At the ML-r2SCAN level, RuAu2O5 [Amm2, No. 38] shows a bulk modulus B_0 of 79 GPa.
According to ML-r2SCAN+rVV10, C4H9FNO3P [P212121, No. 19] has a hole effective mass m_p* of 14 mₑ.
At the ML-r2SCAN level, Ni2P on Si(001) shows an interfacial energy γ of 0.7 J/m2.
According to ML-r2SCAN+rVV10, a (100)-oriented surface of BaSiBi2 [P21, No. 4] has a surface energy of 0.5 J/m2.
According to ML-r2SCAN+rVV10, a rhombohedral NaRhO2 (10-14)/monoclinic TiS3 (001) junction (remark: this method failed a lab check) has an interfacial work of separation of 0.8 J/m2.
At the ML-r2SCAN with HSE06 band edges level, interstitial O in CsAlAs2O7 [P-31m] (in the growth that favours it most) (remark: further charges may be stable) shows a defect formation energy at mid-gap of 3.1 eV.
At the ML-r2SCAN+rVV10 level, a trigonal Ta2N (0001)/tetragonal TeO2 (100) junction (remark: this method failed a lab check) shows an interfacial work of separation of 5.3 J/m2.
At the ML-r2SCAN+rVV10 with HSE06 band edges level, the TiN (001)/LaAlO3 (10−10) (rhombohedral perovskite type) interface shows a Φ_Bn of 0.9 eV.
At the ML-HSE06+SOC level, the GaAs/In0.0625Al0.3125Ga0.625P heterojunction grown on AlP(001) (remark: this method failed a lab check) shows a conduction band discontinuity ΔE_c (positive if higher in In0.0625Al0.3125Ga0.625P) of -0.1 eV.
At the ML-r2SCAN level, YPt5Pd2 [I4/mmm] shows an electrical resistivity at 300 K of 21 μΩ·cm.
According to ML-HSE06, KAgFe2S4 [Pc] has an E_form of -0.8 eV atom⁻¹.
According to ML-r2SCAN+rVV10, amorphous Hf64Si36 oxide (remark: a learned potential made the glass) has a Young modulus of 110 GPa.
According to ML-r2SCAN, Cu2La2AsO2Te [P4mm, No. 99] has an E_form of -2.0 eV atom⁻¹.
At the ML-r2SCAN+rVV10 level, ordered Cs2ScTe2.5S0.5 [Pm, No. 6] shows an E_form of -1.4 eV atom⁻¹.
According to ML-HSE06, C8H15BrN4O3 [P-1, No. 2] has an estimated band-gap energy of 4.5 eV.
According to ML-HSE06, the point defect W(Nb) in monoclinic double perovskite NbInSr2O6 (remark: further charges may be stable) has an acceptor level (0/−) above E_v of 4.6 eV.
According to ML-r2SCAN with HSE06 band edges, ScGa2 on top of InAlAs2 (001) (remark: this method failed a lab check) has a Φ_Bn of 0.3 eV.
At the ML-r2SCAN level, a (110)-oriented surface of Hg6Hf [P4/mmm, No. 123] shows a work function of 3.9 eV.
At the ML-r2SCAN+rVV10 level, a (0001)-oriented surface of CaP3NOF18 [P3, No. 143] (from the bulk band edges) shows a VBM depth below vacuum of 9.8 eV.
According to ML-r2SCAN, Zn3C2O [C2/m] has an ω_p of 3.6 eV.
According to ML-r2SCAN and r2SCAN+rVV10, Ni7CaC32O32 [R3, No. 146] has an ε_∞ of 2.7.
According to ML-HSE06, the point defect Cr(Ga) in gallium nitride [P63mc, No. 186] (remark: further charges may be stable) has an acceptor level (0/−) above E_v of 3.0 eV.
According to ML-r2SCAN, a (010)-oriented surface of TiNiLi2O4 [Pmn21, No. 31] has a VBM depth below vacuum of 4.9 eV.
At the ML-r2SCAN with HSE06 band edges level, the point defect I(Te) in Cu3TlTe2 [C2/m, No. 12] (in the growth regime where the defect forms most readily) (remark: further charges may be stable) shows a defect formation energy at mid-gap of 1.3 eV.
At the ML-r2SCAN+rVV10 level, Ga2Zn5S8 [I-4m2, No. 119] shows an E_form of -0.9 eV atom⁻¹.
At the ML-r2SCAN level, a (112)-oriented surface of Pt7Y5Se2 [I4/mmm, No. 139] shows a surface energy of 1.1 J/m2.
According to ML-HSE06, F on O's site in YMo2SbO9 [C2/c] (remark: further charges may be stable) has a donor level (+/0) above E_v of 2.8 eV.
According to ML-r2SCAN+U, Fe2Ba3O5 [Immm, No. 71] (remark: without LO-TO splitting) has a highest-frequency Γ mode without LO–TO splitting of 516 1/cm.
According to ML-r2SCAN with HSE06's shift, K0.82Al0.12La0.06OxNy glass (N/(N+O) = 0.31) (remark: a learned potential made the glass; this method failed a lab check) has an estimated Tauc gap energy E_T of 2.3 eV.
At the ML-r2SCAN level, a (11-1)-oriented surface of barium hexafluoroplatinate [R-3m, No. 166] shows a surface energy of 0.4 J/m2.
According to an ML model of the study of a defect (r2SCAN+rVV10, against HSE06's band edges), the point defect Bi(S) in UPdRbS3 [Cmcm, No. 63] (remark: further charges may be stable) has an E_form (mid-gap Fermi level, growth conditions favoring the defect) of 2.0 eV.
According to ML-r2SCAN and r2SCAN+rVV10, cadmium thiogallate [I-4, No. 82] has an ε_∞ of 5.3.